Machine-learning estimates for possibly hypothetical materials:

melt-quenched amorphous Ge₇As₂₅Sb₄₀Te₁₅Se₁₃ (at.%) | an ML model of a learned potential | mass density 5.56 g/cm3
hexagonal GaNbZrC (space group P-6m2), neutral C vacancy (VC), C-rich | ML-r²SCAN | formation enthalpy 3.17 eV
HfO2 (space group Pca21), interstitial Hf | ML-HSE06 (remark: further charges may be stable) | donor level (0/+) above E_v 4.45 eV
In₀.₁₈₇₅Al₀.₁₂₅Ga₀.₆₈₇₅N/Ga₀.₁₂₅Al₀.₈₇₅N heterojunction, strained to Cd₀.₁₈₇₅Zn₀.₈₁₂₅O (0001) | ML-HSE06+SOC (remark: this method failed a lab check) | E_c(Al₀.₈₇₅Ga₀.₁₂₅N) - E_c(In₀.₁₈₇₅Al₀.₁₂₅Ga₀.₆₈₇₅N) 1.31 eV
In0.8125Al0.1875As0.8125Sb0.1875/InAs0.5P0.5 on InP(001) | ML-HSE06+SOC (remark: this method failed a lab check) | E_v(In₀.₈₁₂₅Al₀.₁₈₇₅As₀.₈₁₂₅Sb₀.₁₈₇₅) - E_v(InAs₀.₅P₀.₅) 0.40 eV
crystalline Hf3CaN4 on amorphous ZrO2 with 7 O/nm² between them | ML-r²SCAN (remark: a learned potential made the glass) | unrelaxed interfacial separation energy per unit area 4.73 J/m²
amorphous Ge7Sb5S81Se7 | an ML model of a learned potential | mass density 2.49 g/cm3
orthorhombic BeZnTe₂ (space group Cmmm) | ML-r²SCAN | high-frequency dielectric constant ε_∞ (r2SCAN) 7.20
rhombohedral Al₈ZnNi₆ (space group R-3) | ML-r²SCAN | Drude plasma frequency 5.10 eV
monoclinic Sn₇BaN₁₀ (space group Pc) | ML-PBEsol (remark: without LO-TO splitting) | highest-frequency Γ mode without LO–TO splitting 786 cm^-1
orthorhombic SrBa₂RbCs₂Br₉ (space group Cmcm) | ML-r²SCANh | static ε_r 6.8
RbBaBi3O7 (space group I4mm) | ML-r²SCAN | shear modulus μ 46.3 GPa
monoclinic WYO₄ (space group C2/c) | ML-PBEsol+U | static ε_r 20.2
InAs/In0.0625Al0.25Ga0.6875Sb on AlSb(001) | ML-HSE06+SOC (remark: this method failed a lab check) | E_v(InAs) - E_v(In₀.₀₆₂₅Al₀.₂₅Ga₀.₆₈₇₅Sb) -0.43 eV
cubic ZnTiCu₂ (space group Fm-3m) | ML-r²SCAN | resistivity ρ at 300 K 22.8 μΩ-cm
rhombohedral Zr₂MgTe₃ (space group R-3m) | ML-r²SCAN+rVV10 | K_0 76 GPa
KMgF₃(110) [Pm-3m]/Cu₂CdSiTe₄(001) [I-42m] interface | ML-r²SCAN+rVV10 with HSE06 band edges | E_v(KMgF₃) - E_v(Cu₂CdSiTe₄) -6.13 eV
cubic K₂O (space group Pn-3m) | ML-r²SCAN+rVV10 | formation energy per atom -1.08 eV atom⁻¹
cubic Al₂MgO₄ (space group Fd-3m), substitutional Li impurity at the Mg site (LiMg) | ML-DD-RSH-CAM (remark: further charges may be stable) | donor level (0/+) above E_v 1.43 eV
melt-quenched amorphous Ge₃₁B₂₂Te₁₃S₃₄ (at.%) | ML-r²SCAN+rVV10 (remark: a learned potential made the glass) | E_form -0.21 eV atom⁻¹
orthorhombic MgOCo₄ (space group Cmcm), pair of Co_Mg and Mg_Co antisite defects, charge: 0 | ML-r²SCAN | energy cost of swapping two nearby atoms 0.98 eV
cubic B₇AsO₁₂ (space group P2₁3), (210) slab, from the bulk band edges | ML-r²SCAN | ionization potential 8.11 eV
orthorhombic Pt₂RuLa₂ (space group Immm) | ML-r²SCAN (remark: without LO-TO splitting) | highest-frequency Γ mode without LO–TO splitting 177 cm^-1
hexagonal Cu₂Sr₂Cl₆O (space group P6₃mc) | ML-HSE06 | predicted VBM–CBM gap 2.60 eV
tetragonal AuInLa₂Se₇ (space group I-42d) | ML-HSE06 | predicted VBM–CBM gap 0.96 eV
orthorhombic CuSbTe₂ (space group Pnma), substitutional N impurity at the Te site (NTe), in the growth that favours it most | ML-r²SCAN+rVV10 with HSE06 band edges (remark: further charges may be stable) | ΔH_f (E_F = E_VBM + E_g/2) 2.38 eV
Al(111) [Fm-3m] with a NiTe₂(0001) [P-3m1] overlayer, fit 4 | ML-r²SCAN+rVV10 (remark: this method failed a lab check) | ideal work of separation 0.98 J/m²
monoclinic Pb₂S₃ (space group C2/c) | ML-r²SCAN+rVV10 | predicted VBM–CBM gap 1.00 eV
monoclinic Ga₈Al₈Sc₃Zr₃ (space group C2/m) | ML-r²SCAN | K_0 100 GPa
film of CoAl(110) on anti-rutile-type Ti₂N(110) | ML-r²SCAN+rVV10 (remark: this method failed a lab check) | ideal work of separation 3.21 J/m²
hexagonal CoBO₃ (space group P6₃22) | ML-r²SCAN | electron effective mass m* 2.68 m_e
La₀.₅Si₀.₅O₁.₀₇N₀.₄₆/1L WS₂ | ML-r²SCAN with hybrid band edges (remark: a learned potential made the glass; this method failed a lab check) | E_c(La₀.₅Si₀.₅O₁.₀₇N₀.₄₆) - E_c(WS₂) 2.64 eV